Surrogate-model predictions

ML-estimated HSE06 predicts that a complex of Cd substituting for Si and the V_Si defect at nearest-neighbour separation in 4H-SiC has a binding energy (positive if they attract) (Cd_Si(-2) + v_Si(-2) → Cd_Si–v_Si(-4)) of -1.3 eV.